## C32H24I4N8O10Zn in No. 2
ML-r2SCAN+SOC results
r2SCAN band gap with spin-orbit coupling: 2.01 eV

## Ba2PaScAs4 in No. 12
ML-HSE06 results
predicted minimum vertical band gap in the presence of SOC: 0.81 eV

## Sc3PN in No. 63
ML-r²SCAN results
elastic tensor component C13: 64 GPa

## Hf2MoMg2 in No. 139
ML-r²SCAN results
atomic volume: 20.5 Å³/atom

## NaRhO2 in R-3m
ML-r²SCAN results
electron effective mass along the c axis: 1.37 m₀

## ZrGa5MoIr5 in No. 12
ML-r²SCAN results
R at the reflectance dip: 48.4 %

## Ge12H8SrP2O6 in No. 14
ML-r2SCAN+rVV10 results
density-of-states mass m_d* for holes: 2.62 m₀

## Li2SrGeO4 in I-42m
ML-r²SCAN results
effective mass of the electron polaron: 0.70 m₀

## Sn3Te2O in No. 164
ML-r2SCAN+rVV10 results
elastic tensor component C44: 32.1 GPa

## CaSc3Rh8Ga4 in No. 221
ML-r²SCAN results
imaginary part of the dielectric constant due to interband transitions at 5 eV: 12.2

## Ba6In2N in No. 225
ML-r²SCAN results
imaginary part of the dielectric constant due to interband transitions at 1.5 eV: 12.4

## SrCl2 (strontium dichloride) in No. 136
ML-r²SCAN results
magnetization M: 0.000 μB/atom